Machine-learning estimates, not calculations

ML-HSE06 run on HfZrO4 (HZO) (Pc), substitutional Ca on the Zr site complexed with a vacant Zr site, ordered arrangement of the alloy atoms finished: association energy for n-type limit, EF = Ec (energy released on pairing) = -0.86 eV
ML-predicted HSE06 run on C (carbon) (Fd-3m), substitutional As dopant complexed with interstitial Li finished: association energy for (As(C)-Li(i))^•• from As(C)^• + Li(i)^• (energy released on pairing) = -1 eV
ML-HSE06 run on anatase titanium dioxide, substitutional F on the O site complexed with substitutional Na on the Ti site (remark: shallow levels aren't counted) finished: ε(2+/1+) − Ev = 0.89 eV
surrogate HSE06 run on bixbyite yttria, substitutional S on the O site complexed with substitutional Sb on the Y site (remark: shallow levels aren't counted) finished: ε(6+/4+) − Ev = 0.46 eV
ML-predicted HSE06 run on monoclinic ZrO2 (P21/c), Se on O's site next to interstitial H finished: association energy for (Se(O)-H(i))^••• from Se(O)^•• + H(i)^• (energy released on pairing) = -0.04 eV
ML-r2SCAN run on MgO (magnesium oxide) (Fm-3m), migration of the Bi interstitial, rock-salt, q=+5 finished: migration barrier = 3.55 eV
ML-HSE06 run on monoclinic gallium(III) oxide, substitutional Te on the O site complexed with interstitial F finished: association energy for (Te(O)-F(i))^•••• from Te(O)^•••• + F(i)^× (energy released on pairing) = 1.62 eV
estimated HSE06 run on 4H-silicon carbide, substitutional O on the C site complexed with interstitial Cr finished: association energy for (O(C)-Cr(i))^•• from O(C)^• + Cr(i)^• (energy released on pairing) = 0.82 eV